* orthorhombic NiSn3O3F5 [Pnma, no. 62]: ML-r2SCAN+U electron effective mass along the c axis 0.76 m_e
* Na2Mg(HfO3)2 [R-3]: ML-r2SCAN+U electron effective mass along the c axis 1.33 m_e
* orthorhombic Zr(OH)I [Pnma, no. 62]: ML-r2SCAN electron effective mass along the c axis 2.08 m_e
* triclinic Ba11Ru4O24 [P1, no. 1]: ML-r2SCAN electron effective mass along the c axis 16.8 m_e